Crystal; Theory; Remark; Energy of formation from the elements [eV atom⁻¹]
(Lu2O3)0.473(Al2O3)0.345(SiO2)0.182 glass; ML-r2SCAN+rVV10; a learned potential made the glass; -3.48
amorphous Ba61Zr22In17 oxide; ML-r2SCAN+rVV10; a learned potential made the glass; -3.00
non-crystalline Al0.43Nb0.26Hf0.18Ba0.13O1.785; ML-r2SCAN+rVV10; a learned potential made the glass; -3.25
(B2O3)0.268(TeO2)0.465(In2O3)0.141(WO3)0.127 glass; ML-r2SCAN+rVV10; a learned potential made the glass; -1.89
(ZrO2)0.601(HfO2)0.208(Ta2O5)0.093(MgO)0.098 glass; ML-r2SCAN+rVV10; a learned potential made the glass; -3.51
amorphous B78P10Si12; ML-r2SCAN; a learned potential made the glass; 0.07
Si13Te5Se82 glass; ML-r2SCAN+rVV10; a learned potential made the glass; -0.08
(Bi2O3)0.412(ZrO2)0.473(Ga2O3)0.115 glass; ML-r2SCAN+rVV10; a learned potential made the glass; -2.21